Approximate values from a learned model for known or invented materials (not first-principles results)

Hf2Ti3Re2C5 (space group R-3m) / ML-DFT (r2SCAN) / cohesive energy with SOC 7.33 eV per atom
monoclinic Mg3Cr4NiSe12S4 (space group P2/m, #10) / ML-r2SCAN+rVV10 / cohesive energy with SOC 3.64 eV per atom
BaCaNi4 (space group F-43m) / ML-DFT (r2SCAN) / cohesive energy with SOC 3.69 eV per atom
orthorhombic Al8Cd2GaGe2As13 (space group F222, #22) / ML-r2SCAN+rVV10 / cohesive energy with SOC 3.61 eV per atom
monoclinic Pd6Sn2S (space group P2/m, #10) / ML-DFT (r2SCAN) / cohesive energy with SOC 4.16 eV per atom
monoclinic RbSbBr6 (space group C2/m, #12) / ML-r2SCAN+rVV10 / cohesive energy with SOC 2.31 eV per atom
tetragonal La3Ta2Co4NiIr (space group P4/m, #83) / ML-DFT (r2SCAN) / cohesive energy with SOC 5.29 eV per atom
hexagonal Zr5InCu3 (space group P63/mcm, #193) / ML-DFT (r2SCAN) / cohesive energy with SOC 4.82 eV per atom
HfNiSb4Pt9N9 (space group P4/mmm) / ML-DFT (r2SCAN) / cohesive energy with SOC 4.71 eV per atom
tetragonal Y7Ta14Co28Os3Rh (space group I4/mmm, #139) / ML-DFT (r2SCAN) / cohesive energy with SOC 5.78 eV per atom
hexagonal Mn7Ga7Pt17Rh35 (space group P-62m, #189) / ML-DFT (r2SCAN) / cohesive energy with SOC 5.06 eV per atom
Zr5TiZn4 (space group P4/mmm) / ML-DFT (r2SCAN) / cohesive energy with SOC 4.10 eV per atom
orthorhombic BaPtB4 (space group Immm, #71) / ML-DFT (r2SCAN) / cohesive energy with SOC 5.69 eV per atom
tetragonal SrPt2Zn (space group P42/mmc, #131) / ML-DFT (r2SCAN) / cohesive energy with SOC 4.12 eV per atom
tetragonal Sc2PtZn (space group P4/mmm, #123) / ML-DFT (r2SCAN) / cohesive energy with SOC 4.55 eV per atom
hexagonal Ge6AgSn2 (space group P-62m, #189) / ML-DFT (r2SCAN) / cohesive energy with SOC 3.29 eV per atom
orthorhombic NaPt2Zn (space group Cmmm, #65) / ML-DFT (r2SCAN) / cohesive energy with SOC 3.56 eV per atom
trigonal Ba24Ca5LaMg3Pd6 (space group P-31m, #162) / ML-DFT (r2SCAN) / cohesive energy with SOC 2.58 eV per atom
orthorhombic Rh6Zn5Ga (space group Cmmm, #65) / ML-DFT (r2SCAN) / cohesive energy with SOC 3.99 eV per atom
tetragonal RhAuSn4 (space group P4/mmm, #123) / ML-DFT (r2SCAN) / cohesive energy with SOC 3.71 eV per atom
hexagonal LaYIn4 (space group P6/mmm, #191) / ML-DFT (r2SCAN) / cohesive energy with SOC 3.45 eV per atom
monoclinic Nb2Pd8Au (space group Cm, #8) / ML-DFT (r2SCAN) / cohesive energy with SOC 4.85 eV per atom
orthorhombic Ca11MgSb9 (space group Iba2, #45) / ML-r2SCAN+rVV10 / cohesive energy with SOC 3.61 eV per atom
monoclinic Li5SnP3 (space group P21/c, #14) / ML-DFT (r2SCAN) / cohesive energy with SOC 3.03 eV per atom